lithium chloride [Fm-3m, no. 225] by ML-r2SCAN meta-GGA → bulk modulus B 34.5 GPa
Sb4GaTe7 [P-3m1, no. 164] by ML-r2SCAN+rVV10 → bulk modulus B 33.3 GPa